Surrogate-model predictions

At the surrogate HSE06 level, a complex of N on the O sublattice and Se on the O sublattice at nearest-neighbour separation in alpha-BeO shows a binding energy of the complex formed via N_O(-1) + Se_O(-2) → N_O–Se_O(-3) of -0.74 eV.
According to ML-HSE06, the Cd_Ga-Na_i complex in wurtzite GaN [P63mc] has a charge-neutral pair binding energy of 3.36 eV.
According to estimated HSE06, the nearest-neighbour pair of one Ba atom in place of a host La atom and Si at a site normally held by Al in rhombohedral LaAlO3 [R-3c] has a reaction energy gain for Ba_La(+1) + Si_Al(+1) → Ba_La–Si_Al(+2) of -0.03 eV.
At the ML-predicted HSE06 level, a nearest-neighbor pair of a K interstitial and Al in place of one Ge atom in diamond-cubic Ge [Fd-3m] shows a charge-neutral pair binding energy of 1.16 eV.
At the surrogate HSE06 level, a single F atom replacing As with one Mg atom in place of a host Ga atom as its nearest neighbour in zinc-blende GaAs shows a binding energy of the complex formed via F_As(+2) + Mg_Ga(-1) → F_As–Mg_Ga(+1) of 1.55 eV.
According to estimated HSE06, arsenic at an oxygen site paired with a La_Hf substitution in HfO2 [Pca21] has a binding energy (positive if they attract) (As_O(-1) + La_Hf(-1) → As_O–La_Hf(-2)) of -0.08 eV.
At the ML-predicted HSE06 level, Ag at a Ga site next to a Si atom occupying a Ga site in zinc-blende GaP [F-43m] shows a binding energy (positive if they attract) (Ag_Ga(-1) + Si_Ga(+1) → Ag_Ga–Si_Ga(0)) of 0.5 eV.
At the surrogate HSE06 level, the nearest-neighbour pair of an extra Co atom between lattice sites and Co at a site normally held by C in 3C-SiC shows a binding energy in the neutral charge state of 1.84 eV.
At the ML-HSE06 level, the Ta_Zr-Cu_i complex in monoclinic ZrO2 shows an energy released by the reaction Ta_Zr(0) + Cu_i(+1) → Ta_Zr–Cu_i(+1) of 0.29 eV.
At the ML-predicted HSE06 level, a single Zr atom replacing Ga in the first coordination shell of the Mn interstitial in β-Ga2O3 shows a binding energy (positive if they attract) (between neutral defects) of 0.04 eV.
At the ML-predicted HSE06 level, the nearest-neighbour configuration of La on the Hf sublattice and Ga substituting for Si in HfSiO4 [I41/amd] shows a neutral complex dissociation energy of 0.37 eV.
According to estimated HSE06, the Ba-on-Si substitution and substitutional Ti on the Si site side by side in β-Si3N4 has a pair binding energy (Ba_Si(-2) + Ti_Si(-1) → Ba_Si–Ti_Si(-3)) of -0.69 eV.